Surrogate-model predictions

compound	space group	case	theory	remark	result
alpha-Al2O3	R-3c	S on O's site next to Sb on Al's site	ML-estimated HSE	-	pairing energy (positive if bound) for S_O^{0} + Sb_Al^{+2} ⇌ (S_O-Sb_Al)^{+2} 0.63 eV
hexagonal BN	-	(Na_B + Be_B) complex	ML-HSE	-	pairing energy (positive if bound) for Be_B^{0} + Na_B^{0} ⇌ (Be_B-Na_B)^{0} 1.75 eV
beta-Si3N4	P63/m	Ca on Si's site next to Lu on Si's site	ML-estimated HSE	shallow levels aren't counted	(−2/−3) defect level above the top of the valence band 2.7 eV
alpha-quartz SiO2	P3_221, #154	vanadium in an interstitial position neighboring potassium in an interstitial position	estimated HSE	-	pairing energy (positive if bound) for K_i^{-1} + vanadium_i^{0} ⇌ (K_i-vanadium_i)^{-1} 1.06 eV
hexagonal La2O3	-	(S_O + P_La) complex	surrogate HSE	-	pairing energy (positive if bound) for neutral pair from neutral constituents 1.31 eV
YOF	R-3m	Pt migration by the interstitial mechanism, rhombohedral, charge 0	estimated r²SCAN	-	migration barrier 1.45 eV
zinc-blende GaAs	F-43m, #216	(V_Ga + As_Ga) complex	ML-predicted HSE	-	pairing energy (positive if bound) for As_Ga^{+2} + V_Ga^{-1} ⇌ (As_Ga-V_Ga)^{+1} 0.99 eV
bulk 2H-WSe2	-	interstitial cadmium (Cd_i) diffusion, q = +2	surrogate r²SCAN	-	migration barrier 0.78 eV
4H-SiC	-	(Sb_Si + Ga_C) complex	ML-HSE	-	pairing energy (positive if bound) for neutral pair from neutral constituents 2.61 eV
baddeleyite-type HfO2	-	(H_i + Ag_Hf) complex	estimated HSE	-	pairing energy (positive if bound) for Ag_Hf^{-3} + H_i^{-1} ⇌ (Ag_Hf-H_i)^{-4} -0.22 eV
diamond cubic Si	Fd-3m, #227	(F_i + Co_i) complex	estimated HSE	-	pairing energy (positive if bound) for Co_i^{+1} + F_i^{-1} ⇌ (Co_i-F_i)^{0} 0.95 eV
rutile SnO2	-	(Sb_Sn + P_Sn) complex	surrogate HSE	-	pairing energy (positive if bound) for Fermi energy at mid-gap -0.23 eV